Estimated by a model fitted to DFT

Crystal & Space group & Case & Theory & Remark & Result \\
\hline
bixbyite In$_{2}$O$_{3}$ & Ia-3 & C$_\text{O}$–Na$_\text{In}$ complex & estimated HSE06 & - & binding energy of the complex (positive if bound) for neutral pair from neutral constituents 6.48 eV \\
YOF & R-3m & Sb diffusing interstitially, rhombohedral, -1 charge state & ML-predicted r2SCAN & - & migration barrier 1.15 eV \\
InGaZnO4 & P2/m & La on Zn's site next to a vacancy of Ga, an ordered alloy & ML-estimated HSE06 & - & binding energy of the complex (positive if bound) for La$_\text{Zn}$ (q = +1) + V$_\text{Ga}$ (q = 0) → (La$_\text{Zn}$-V$_\text{Ga}$) (q = +1) 0.93 eV \\
Sc$_{2}$O$_{3}$ & Ia-3 & Pd diffusing interstitially, bixbyite, +4 charge state & ML-predicted HSE06 & - & migration barrier 2.2 eV \\
α-quartz SiO2 & P3221 & B on Si's site next to interstitial Cu & ML-estimated HSE06 & shallow levels aren't counted & transition level ε(0/+1) measured from the VBM 2.74 eV \\
monoclinic HfO$_{2}$ & P2$_{1}$/c & H$_\text{i}$–Li$_\text{i}$ complex & ML-estimated HSE06 & - & binding energy of the complex (positive if bound) for H$_\text{i}$ (q = -1) + Li$_\text{i}$ (q = +1) → (H$_\text{i}$-Li$_\text{i}$) (q = 0) 0.6 eV \\
Si & - & Au$_\text{Si}$–Cu$_\text{i}$ complex & surrogate HSE06 & - & binding energy of the complex (positive if bound) for Au$_\text{Si}$ (q = -1) + Cu$_\text{i}$ (q = 0) → (Au$_\text{Si}$-Cu$_\text{i}$) (q = -1) 1.16 eV \\
monoclinic ZrO$_{2}$ & P2$_{1}$/c & In$_\text{Zr}$–K$_\text{Zr}$ complex & ML-estimated HSE06 & shallow levels aren't counted & transition level ε(-2/0) measured from the VBM 1.24 eV \\
zinc-blende Si$_{0.5}$Ge$_{0.5}$ & - & Bi$_\text{Ge}$–Co$_\text{i}$ complex, atomically ordered alloy & surrogate HSE06 & shallow levels aren't counted & transition level ε(+1/+2) measured from the VBM 0.71 eV \\
ZnO & - & F$_\text{i}$–Zn$_\text{i}$ complex & ML-predicted HSE06 & - & binding energy of the complex (positive if bound) for neutral pair from neutral constituents 3.38 eV \\
Ga$_{2}$O$_{3}$ & C2/m & Si diffusing interstitially, β-phase, +2 charge state & ML-predicted r2SCAN & - & migration barrier 1.01 eV \\
AlN & - & Ga$_\text{N}$–Ti$_\text{Al}$ complex & ML-HSE06 & - & binding energy of the complex (positive if bound) for Ga$_\text{N}$ (q = +4) + Ti$_\text{Al}$ (q = +1) → (Ga$_\text{N}$-Ti$_\text{Al}$) (q = +5) -1.38 eV \\
GaN & - & Na$_\text{Ga}$–P$_\text{N}$ complex & ML-HSE06 & - & binding energy of the complex (positive if bound) for E$_{F}$ at the CBM -0.22 eV \\
sinoite (Si$_{2}$N$_{2}$O) & - & Mg$_\text{Si}$–Y$_\text{Si}$ complex & ML-predicted HSE06 & shallow levels aren't counted & transition level ε(-2/-1) measured from the VBM 2.21 eV \\
SiC & F-43m & O migration by the interstitial mechanism, 3C, charge -2 & ML-estimated r2SCAN & - & migration barrier 2.9 eV \\
h-BN & - & Nb$_\text{B}$–B$_\text{i}$ complex & ML-estimated HSE06 & - & binding energy of the complex (positive if bound) for Nb$_\text{B}$ (q = 0) + B$_\text{i}$ (q = 0) → (Nb$_\text{B}$-B$_\text{i}$) (q = 0) 3.18 eV \\